Surrogate-model predictions

When a defect pair of Al substituting for Hf and Nb substituting for Hf (Al_Hf–Nb_Hf) in polar orthorhombic hafnium(IV) oxide (space group Pca2₁) is calculated with ML-predicted HSE06, the binding energy (positive if they attract) (Al_Hf(+1) + Nb_Hf(+1) → Al_Hf–Nb_Hf(+2)) is 0.18 eV.